# ML estimates for known or invented materials

When LaY2Ca3 (space group P4/mmm) is calculated with ML-DFT-r2SCAN, the root-mean-square Fermi velocity is 2.4 ×10⁵ m/s.

When U2Sb3Al4Ge (space group P-4m2) is calculated with ML-DFT-r2SCAN, the root-mean-square Fermi velocity is 4.5 ×10⁵ m/s.

We ran ML-DFT-r2SCAN on NpTaS4 (space group I4_1/amd) and found that its root-mean-square Fermi velocity is 1.6 ×10⁵ m/s.

We ran ML-r²SCAN+rVV10 on Bi4TiSe7 (space group Cm) and found that its root-mean-square Fermi velocity is 2.0 ×10⁵ m/s.

When HfCu4Au (space group Cm) is calculated with ML-DFT-r2SCAN, the root-mean-square Fermi velocity is 4.6 ×10⁵ m/s.

We ran ML-DFT-r2SCAN on Zn3Cu6Ni8Bi4 (space group Cmcm) and found that its root-mean-square Fermi velocity is 3.7 ×10⁵ m/s.

We ran ML-DFT-r2SCAN on Y3In4Fe9Sn2 (space group P6_3/mmc) and found that its root-mean-square Fermi velocity is 2.5 ×10⁵ m/s.

When Ac2Zr4RuRhPb3 (space group P3m1) is calculated with ML-DFT-r2SCAN, the root-mean-square Fermi velocity is 2.7 ×10⁵ m/s.

We ran ML-DFT-r2SCAN on TiCd3 (space group P63/mmc) and found that its root-mean-square Fermi velocity is 3.6 ×10⁵ m/s.

We ran ML-DFT-r2SCAN on BaTi3Ga2Cu3Au (space group R3m) and found that its root-mean-square Fermi velocity is 2.3 ×10⁵ m/s.

When Sc2ZnGe2 (space group P4/mbm) is calculated with ML-DFT-r2SCAN, the root-mean-square Fermi velocity is 4.5 ×10⁵ m/s.

When Ti4Mo2N3Te3 (space group C2/c) is calculated with ML-DFT-r2SCAN, the root-mean-square Fermi velocity is 2.8 ×10⁵ m/s.

We ran ML-DFT-r2SCAN on Ti2CrNi9 (space group P4/mmm) and found that its root-mean-square Fermi velocity is 2.1 ×10⁵ m/s.

We ran ML-DFT-r2SCAN on HfNb3B4 (space group Pmm2) and found that its root-mean-square Fermi velocity is 5.4 ×10⁵ m/s.

We ran ML-DFT-r2SCAN on Si2GeTe5 (space group P-3m1) and found that its root-mean-square Fermi velocity is 3.7 ×10⁵ m/s.

When Pd6RhAl (space group P4/mmm) is calculated with ML-DFT-r2SCAN, the root-mean-square Fermi velocity is 3.4 ×10⁵ m/s.